Estimated by a model fitted to DFT

Crystal, Theory, Remark, Ideal work of separation [J/m²]
Pnma MoGe2(100) on R-3 CrI3(0001), ML-predicted r2SCAN+rVV10, this method failed a lab check: work of separation, 0.43
Pm-3m TmAu(100) on Pm-3m ScAl3(111), ML-predicted r2SCAN+rVV10, -, 2.58
Ba3SnO(110) [Pm-3m] deposited on HoMg(100) [Pm-3m], ML-predicted r2SCAN+rVV10, -, 1
Ir2Si(010) [Pnma] deposited on Er(0001) [P63/mmc], ML-predicted r2SCAN+rVV10, -, 4.51
Pm-3m ZrIr3(110) on P63/mcm Zr5Si3(10-10), ML-predicted r2SCAN+rVV10, -, 5.92
P213 PtAl(111) on Fm-3m Na2O(111), ML-predicted r2SCAN+rVV10, this method failed a lab check: work of separation, 1.65
Nb3Au(111) [Pm-3n] deposited on InN(0001)A [P63mc], ML-predicted r2SCAN+rVV10, this method failed a lab check: work of separation, 3.8
Sb2Te(0001) [P-3m1] deposited on HfSi2(010) [Cmcm], ML-predicted r2SCAN+rVV10, -, 1.42